Estimates for ideal, clean interfaces

Compound; Theory; Remark; Interfacial work of separation [J/m²]
Mg (10-10) [P63/mmc] grown on HfB12 (110) [Fm-3m]; surrogate r2SCAN+rVV10; -; 2.76
Ga (010) on a HfSi (210) (FeB type) substrate; surrogate r2SCAN+rVV10; this method has passed no lab check, and failed one on pairs that react; 2.07
TiIr3 (111) [Pm-3m] grown on Ni3C (11-23) [R-3c]; surrogate r2SCAN+rVV10; -; 4.8
Fm-3m Cu(110) on P-6m2 WN(10-12); surrogate r2SCAN+rVV10; -; 3.86
Fd-3m LaRh2(110) on I4/mmm VNi3(001); surrogate r2SCAN+rVV10; -; 4.2
TiRe (110) [Pm-3m] grown on Sn (100) [I41/amd]; surrogate r2SCAN+rVV10; -; 3.51
Ta5Ge3 (110) [I4/mcm] grown on MoP (10-11) [P-6m2]; surrogate r2SCAN+rVV10; -; 4.03
P21/m Nb2Se3(10-1) on I-42d CuGaSe2(101); surrogate r2SCAN+rVV10; this method failed a lab check: work of separation; 0.37
F-43m AlSb(110) on I41/amd HfSiO4(100); surrogate r2SCAN+rVV10; -; 1.05
CuI (110) [F-43m] grown on Na2HgO2 (110) [I4/mmm]; surrogate r2SCAN+rVV10; -; 0.19
IrO2 (100) [P42/mnm] grown on HfO2 (110) [Fm-3m]; surrogate r2SCAN+rVV10; this method failed a lab check: work of separation; 2.2
Nd (0001) [P63/mmc] grown on Y2Si2O7 (110) [C2/m]; surrogate r2SCAN+rVV10; this method failed a lab check: work of separation; 1.1
V (110) on a NbN (110) (rock salt type) substrate; surrogate r2SCAN+rVV10; this method has passed no lab check, and failed one on pairs that react; 4.69
PtTe (0001) [R-3m] grown on Sr2Sn (101) [Pnma]; surrogate r2SCAN+rVV10; this method failed a lab check: work of separation; 1.32
Ni (111) [Fm-3m] grown on SiC2N4 (100) [Pn-3m]; surrogate r2SCAN+rVV10; this method failed a lab check: work of separation; 0.96
Ni3S2 (10-11) [R32] grown on MnAs (10-10) [P63/mmc]; surrogate r2SCAN+rVV10; -; 1.04